# Values estimated by a neural network for known or invented materials (not calculations)

ML-r2SCAN run on Mg3Al2Se6 in R3 finished: hole polaron binding = 92 meV
ML-r2SCAN run on ZrScSbO6 in P-31c finished: cohesive energy = 6.14 eV/atom
ML-r²SCAN+rVV10 run on BaSr2Sb2 in P-3m1, at 300 K finished: median lifetime (heat carriers) = 11.7 ps
ML-r2SCAN run on HfCuO2 in R-3m, T = 300 K finished: tunnelling percent of conductivity = 1.7
ML-r2SCAN run on ThAgNTe in P4/nmm, (102) surface finished: predicted gap at face = 1.18 eV
ML-r²SCAN+rVV10 run on PdIn6Zn10Se20 in R3 finished: cohesive energy with spin-orbit coupling = 3.07 eV/atom
ML-r2SCAN run on Ir5Zr2Sc in Pbam finished: interband ε2 (3 eV) = 21.3
ML-r²SCAN+rVV10 run on PtPd2Te6 in C2/m finished: unscreened plasma energy of free electrons = 3.27 eV